Surrogate-model predictions

crystal & functional & ideal work of separation (W$_{sep}$) [J/m²] \\
\hline
tetragonal lead chlorofluoride (001)/cubic scandium fluoride (100) interface & surrogate r2SCAN+rVV10 & 0.47 \\
cubic holmium monotelluride (100)/hexagonal palladium monotelluride (10$\bar{1}$0) interface & surrogate r2SCAN+rVV10 & 1.09 \\
hexagonal palladium silicide (10$\bar{1}$0)/orthorhombic molybdenum diphosphide (010) interface & surrogate r2SCAN+rVV10 & 2.14 \\
cubic cobalt(100)/tetragonal pentatantalum trisilicide (211) interface & surrogate r2SCAN+rVV10 & 4.67 \\